Learned estimates of DFT results for real and hypothetical materials (not calculations).

At the ML-r²SCAN+rVV10 level, C2H4HgN5O5 in Cc shows an energy separation between the two highest valence bands of 0.001 eV. According to ML-r²SCAN, Ti3Cu4Ag2 in P-1 has a Pugh's ductility index (B/G) of 2.73. At the ML-r²SCAN level, Mn2Pt5Al in Cmmm shows an electronic density of states at the Fermi level N(EF) of 0.319 per eV per atom. At the ML-r²SCAN+rVV10 level, LaScAsTe in R3m shows an ε″ (interband, 2 eV) of 6.32. According to ML-r²SCAN with HSE06 band edges, VCoSi deposited on AlGaN2(0001) (remark: this method failed a lab check) has a hole injection barrier of 2.79 eV. At the ML-r²SCAN level, La3ZnIn12 in P4/mmm shows a density of states at the Fermi energy of 0.447 per eV per atom. According to ML-r²SCAN, a V_Ir^0 center in CaIrGe in Pnma has a change in total supercell magnetisation on introducing a vacancy of 0.000 μB. At the ML-r²SCAN level, Ti6AlPdSe2S2 in Pmmm shows an ε″ (interband, 0.5 eV) of 60.